Approximate values from a learned model for possibly hypothetical materials:

Calculations on the (001) orthorhombic RbTmZnTe3 surface in No. 63 (from the bulk band edges) with ML-HSE06 (remark: 4f levels left out) yield an ionization potential of 4.88 eV.
Calculations on the (101) orthorhombic SrMgO2 surface in No. 62 (from the bulk band edges) with ML-r²SCAN yield an ionization potential of 4.15 eV.
Calculations on the (100) surface of Te4PN3O4 in P212121 (from the bulk band edges) with ML-r²SCAN yield an ionization potential of 6.04 eV.
Calculations on the (010) surface of Al2Si2O7 in C2/m (from the bulk band edges) with ML-HSE06 yield an ionization potential of 8.36 eV.
With ML-HSE06, we obtain for the (111) monoclinic Mg4MnO5 surface in No. 12 (from the bulk band edges) an ionization potential of 4.25 eV.
Calculations on the (010) orthorhombic Ag2CaGeS4 surface in No. 31 (from the bulk band edges) with ML-HSE06 yield an ionization potential of 6.19 eV.
Calculations on the (20-1) monoclinic HgCd2ZnSb4 surface in No. 4 (from the bulk band edges) with ML-r2SCAN+rVV10 yield an ionization potential of 4.60 eV.
Calculations on the (101) tetragonal Hf2Pd2GaSb surface in No. 122 (from the bulk band edges) with ML-HSE06 yield an ionization potential of 4.28 eV.
With ML-r2SCAN+U, we obtain for the (001) orthorhombic Fe4N3F9 surface in No. 62 (from the bulk band edges) an ionization potential of 6.09 eV.
Calculations on the (201) monoclinic AgMg3Cl8 surface in No. 12 (from the bulk band edges) with ML-HSE06 yield an ionization potential of 8.19 eV.
Calculations on the (011) triclinic Ho2Zn(SO4)2(GeO3)2 surface in No. 2 (from the bulk band edges) with ML-HSE06 (remark: 4f levels left out) yield an ionization potential of 9.21 eV.
Calculations on the (100) surface of C14H20Se4 in P21/c (from the bulk band edges) with ML-HSE06 yield an ionization potential of 5.09 eV.